crystal, space group, case, theory, remark, charge-state transition level (+/0) referenced to the VBM [eV]
orthorhombic CsCuS (cesium copper sulfide), Pnma, point defect Zn_{Cu}, ML-r2SCAN+rVV10 with HSE06 band edges, further charges may be stable, 1.90
tetragonal CuP2 (copper phosphide), P4_32_12, point defect V_{P}, ML-DD-RSH-CAM, further charges may be stable, 0.58
cubic ordered In0.75Al0.25P, P-43m, point defect P_{Al}, ML-DD-RSH-CAM, further charges may be stable, 1.35
monoclinic Ca2YNbO6 (calcium yttrium niobium oxide), Pc, point defect V_{O}, ML-HSE06, further charges may be stable, 4.34
Bi2ZnZrO6, R3, Sb on Zn's site, ML-r2SCAN with HSE06 band edges, further charges may be stable, 3.42
KCeH5, Cmce, Cu on Ce's site, ML-HSE06, further charges may be stable, 1.13
hexagonal SrIn2P2 (strontium indium phosphide), P6_3/mmc, point defect O_{P}, ML-DD-RSH-CAM, further charges may be stable, 0.33
Ba7SnO8, Pbcm, Cl on O's site, ML-r2SCAN+rVV10 with HSE06 band edges, further charges may be stable, 2.54
HgCd7Te8, F-43m, In on Cd's site, ML-HSE06, further charges may be stable, 1.28
monoclinic BiO4Te, C2, point defect F_{O}, ML-HSE06, further charges may be stable, 2.66
PtS2, P-3m1, F on S's site, ML-r2SCAN+rVV10 with HSE06 band edges, further charges may be stable, 0.58
Ba2MgWO6, Fm-3m, Si on Mg's site, ML-r2SCAN with HSE06 band edges, further charges may be stable, 3.99
cubic AlN (aluminum nitride), Fm-3m, vanadium atom occupying an Al lattice site, ML-r2SCAN with HSE06 band edges, further charges may be stable, 1.72
MgGa2SiAs4, I-42m, As vacancy, ML-DD-RSH-CAM, further charges may be stable, 0.95
Ag2ScInO4, P-3m1, Eu on Sc's site, ML-HSE06, further charges may be stable, 0.22
monoclinic ZrF4 (zirconium fluoride), P2_1/c, point defect Cu_{i}, ML-r2SCAN with HSE06 band edges, further charges may be stable, 6.65
rhombohedral NaSmSe2 (sodium samarium selenide), R-3m, point defect Cl_{Se}, ML-r2SCAN+rVV10 with HSE06 band edges, further charges may be stable; 4f levels left out, 2.50
orthorhombic ordered W0.5Mo0.5S2, Amm2, point defect Tm_{W}, ML-r2SCAN+rVV10 with HSE06 band edges, further charges may be stable; 4f levels left out, 0.01
tetragonal ordered Mg0.25Zn0.75S, I-42m, point defect Cr_{Mg}, ML-HSE06, further charges may be stable, 1.08
orthorhombic ScNbO4 (scandium niobium oxide), Cmcm, point defect V_{O}, ML-r2SCAN with HSE06 band edges, further charges may be stable, 3.82
orthorhombic YCuSnS3 (yttrium copper tin sulfide), Ama2, point defect P_{S}, ML-HSE06, further charges may be stable, 0.18
cubic Ag3TaS4 (silver tantalum sulfide), P-43m, point defect Ag_{Ta}, ML-HSE06, further charges may be stable, 0.08
tetragonal LaCu2InO5 (lanthanum copper indium oxide), I4/mcm, point defect V_{Cu}, ML-r2SCAN with HSE06 band edges, further charges may be stable, 0.60
monoclinic Na2BiNbO6 (sodium bismuth niobium oxide), P2_1/c, point defect Se_{Nb}, ML-HSE06, further charges may be stable, 2.28
Mg3Si2As4, C2/c, Sr on Si's site, ML-HSE06, further charges may be stable, 0.21
cubic GeO4Sr2, Fd-3m, point defect V_{O}, ML-HSE06, further charges may be stable, 2.39
orthorhombic K2S3Se3TiTl2, Pbam, point defect I_{Se}, ML-r2SCAN with HSE06 band edges, further charges may be stable, 1.15
tetragonal Ca3Ti2O7 (calcium titanium oxide), I4/mmm, point defect Fe_{Ti}, ML-r2SCAN with HSE06 band edges, further charges may be stable, 1.29
tetragonal ordered Mg0.4Hg0.6Se, I-4m2, point defect Sb_{Se}, ML-HSE06, further charges may be stable, 0.49
tetragonal DyVO4 (dysprosium vanadium oxide), P4/nbm, point defect v_{O}, ML-r2SCAN with HSE06 band edges, further charges may be stable; 4f levels left out, 3.47
orthorhombic MgB7 (magnesium boride), Cmmm, point defect B_{i}, ML-HSE06, further charges may be stable, 1.58
hexagonal Li2N2Se, P6_3/mmc, point defect C_{N}, ML-r2SCAN with HSE06 band edges, further charges may be stable, 0.19